# Neural-network predictions for known or invented materials (not first-principles results)

Calculations on Sc2Ga2Ru2Pt9Au9 in P4/mmm with ML-hybrid DFT (HSE06) yield a predicted energy band gap of 0.0 eV. With ML-hybrid DFT (HSE06), we obtain for Ac4Pu2TlPtO16 in P2/m a predicted energy band gap of 2.0 eV.